Properties predicted by machine learning for real and hypothetical materials

With ML-r2SCAN+rVV10, we obtain for 2L-Nb3Cl8 (remark: this method failed a lab check) a work of adhesion of 0.232 J/m^2.

Calculations on 2L-NiBr2 with ML-r2SCAN+rVV10 (remark: this method failed a lab check) yield a work of adhesion of 0.220 J/m^2.